# Learned estimates of DFT results for known or invented materials (not simulated directly)

* GdGaBr6 (P21/c), at 300 K: ML-r²SCAN+rVV10 Λ_median of heat-carrying phonons 9.9 nm
* AgBaScSi2O7 (P21/m): ML-DFT-r2SCAN refractive index (RI) 1.84
* InNbSO5(SO3) (Pca21), T = 300 K: ML-DFT-r2SCAN lattice thermal conductivity at a grain size of 100 nm 0.78 W/(m K)
* Cu2MgVSe4 (Pmn21), (120) face, from the bulk band edges: ML-DFT-r2SCAN CBM depth below vacuum 4.79 eV
* Cs2SiSe4 (C2/m): ML-r²SCAN+rVV10 shifted to the HSE06 gap Abbe value 12.2
* Mg4Te3Se (Pm-3m): ML-r²SCAN+SOC Eg (r2SCAN+SOC) 0.99 eV
* Ca3In2P4 (C2/c), T = 300 K: ML-r²SCAN+rVV10 median relaxation time τ of the heat carriers 6.8 ps
* C18H20O2 (P-1): ML-DFT-HSE06 estimated smallest valence-to-conduction band separation at the same k-point 4.31 eV